Q: What does ML-r2SCAN give for Hf6V3Ge2Mo2 (F-43m, #216)?
A: The unscreened plasma frequency is 1.58 eV.

Task: estimate the ML-r2SCAN with HSE06 band edges result for tellurium incorporated on the antimony sublattice in SbO(PO4) (Cmme, #67) (remark: further charges may be stable).
Answer: (+/0) thermodynamic transition level above the valence band edge 3.12 eV

Task: estimate the ML-HSE06+SOC result for the In0.125Al0.1875Ga0.6875As–GaP heterointerface, strained to GaP (001) (remark: this method failed a lab check).
Answer: valence-band offset (In0.125Al0.1875Ga0.6875As minus GaP) 0.68 eV

Task: estimate the ML-PBEsol result for GaHf2Si2C (P4/mmm, #123).
Answer: intrinsic resistivity at 300 K 26.0 micro-ohm cm